These calculated values have been blurred a little, so none is exact.

The approximate r²SCAN+rVV10 with HSE06 band edges Φ_Bn for cubic Ta3Al2C (100) on top of cubic lead telluride (100) (remark: this method failed a lab check: a barrier's change between two metals on one substrate) is -0.15 eV.
For the conduction band offset (Y0.8Zn0.2O1.4 relative to GaN) of amorphous Y0.8Zn0.2O1.4 on GaN (remark: a learned potential made the glass; this method failed a lab check: barrier for electrons), approximate r²SCAN with hybrid band edges yields 1.6 eV.
For the SiGe (110)/YPb2 interface (remark: this method failed its lab check), approximate r²SCAN with HSE06 band edges gives the Φ_Bn as about 1.03 eV.
Turning to the AlGaN2 (000-1)/Ta2AlC interface (remark: this method failed its lab check), the approximate r²SCAN with HSE06 band edges Φ_Bn amounts to 1.62 eV.
Next is YB12 on O-terminated diamond(111) (remark: this method failed its lab check), where approximate r²SCAN with HSE06 band edges puts the Φ_Bn at 1.41 eV.
For trigonal Sb2Te (0001) on top of trigonal CaMg2As2 (0001) (remark: this method failed a lab check: a barrier's change between two metals on one substrate), approximate r²SCAN+rVV10 with HSE06 band edges gives the Φ_Bn as about 1.9 eV.
Estimated Φ_Bn for ScPt3 on GaN(0001) (remark: this method failed its lab check) (approximate r²SCAN with HSE06 band edges): 1.81 eV.
[approximate r²SCAN+rVV10 with HSE06 band edges] The Φ_Bn for trigonal tantalum hemicarbide (10-10) on top of α-Bi2Ti4O11 (100) (remark: this method failed a lab check: a barrier's change between two metals on one substrate) is about -0.06 eV.
With approximate r²SCAN with HSE06 band edges, the Φ_Bn for the aluminum phosphide (110)/titanium interface (remark: this method failed a lab check: a barrier's change between two contacts on one III–V crystal; this method failed a lab check: a barrier's change between two nitrides or other such compounds on Si or Ge) is 0.38 eV.
The approximate r²SCAN with hybrid band edges value of the conduction band offset (Sc0.7Si0.3O1N0.43 relative to GaN) for the Sc0.7Si0.3ON0.43/gallium nitride interface (remark: a learned potential made the glass; this method failed a lab check: barrier for electrons) is about 1.61 eV.
Density functional theory with approximate r²SCAN with HSE06 band edges puts the Φ_Bn for the cadmium telluride (001)/nickel disilicide interface (remark: this method failed a lab check: a barrier's change between two contacts on one III–V crystal; this method failed a lab check: a barrier's change between two nitrides or other such compounds on Si or Ge) at about 0.9 eV.
The value we adopt for the approximate r²SCAN+rVV10 with HSE06 band edges Φ_Bn of orthorhombic SrNbO3 (010) on top of orthorhombic bismuth oxysulfide (110) (remark: this method failed a lab check: a barrier's change between two metals on one substrate) is about -0.96 eV.
In the case of the TbYO3/gallium nitride interface (remark: a learned potential made the glass; this method failed a lab check: barrier for electrons; 4f levels left out), the conduction band offset (TbYO3 relative to GaN) from approximate r²SCAN with hybrid band edges is 1.50 eV.
According to approximate r²SCAN with HSE06 band edges, the Φ_Bn for Ta3Sb on 6H-SiC(0001) (remark: this method failed its lab check) equals about 0.59 eV.
Checked the approximate r²SCAN with HSE06 band edges Φ_Bn for Y3Si5 on Cd2SeTe(001) (remark: this method failed a lab check: a barrier's change between two contacts on one III–V crystal; this method failed a lab check: a barrier's change between two nitrides or other such compounds on Si or Ge) and got about -0.06 eV.
Question: For orthorhombic zirconium monosilicide (010) on top of cubic lanthanum hafnate (110) (remark: this method failed a lab check: a barrier's change between two metals on one substrate), what is the Φ_Bn in approximate r²SCAN+rVV10 with HSE06 band edges? Answer: about 2.12 eV.
